ML-r²SCAN+rVV10 predicts that Sn8H10Cl2MnN4O2 in C2/c has a VB1–VB2 splitting in the spin channel of the VBM of 0.032 eV.
ML-r²SCAN+U gives monoclinic Mn5Na12O23Pt3Y2 in C2 a VB1–VB2 splitting in the spin channel of the VBM of 0.070 eV.
ML-r²SCAN+U gives orthorhombic AsF6FrMn in Imma a VB1–VB2 splitting in the spin channel of the VBM of 0.384 eV.
ML-r²SCAN+rVV10 gives rhombohedral Cr7H7I2K7O7Pb in R3 a VB1–VB2 splitting in the spin channel of the VBM of 0.016 eV.
ML-r²SCAN+rVV10 gives monoclinic Br2CuFTl in P2_1/m a VB1–VB2 splitting in the spin channel of the VBM of 0.025 eV.
ML-r2SCAN gives orthorhombic Cu2O5Sc2 in Pna2_1 a VB1–VB2 splitting in the spin channel of the VBM of 0.000 eV.
ML-r²SCAN+U+rVV10 gives triclinic Cl21Cs9MnZn3 in P-1 a VB1–VB2 splitting in the spin channel of the VBM of 0.016 eV.
ML-r²SCAN+U+rVV10 gives cubic Cs2FeI6Na in I23 a VB1–VB2 splitting in the spin channel of the VBM of 0.000 eV.
ML-r²SCAN+U gives Mg2NiWO6 in R3 a VB1–VB2 splitting in the spin channel of the VBM of 0.009 eV.
ML-r²SCAN+U predicts that RbFePO4 in P21/c has a VB1–VB2 splitting in the spin channel of the VBM of 0.001 eV.
ML-r²SCAN+U predicts that orthorhombic FeO12P3Pd2 in Pbcm has a VB1–VB2 splitting in the spin channel of the VBM of 0.000 eV.
ML-r²SCAN+rVV10 predicts that monoclinic Cl4PuRb in P2_1/c has a VB1–VB2 splitting in the spin channel of the VBM of 0.002 eV.